## intermetallic Ti4W8Au3 (I4mm, No. 107)
ML-PBEsol results
shear modulus: 97 GPa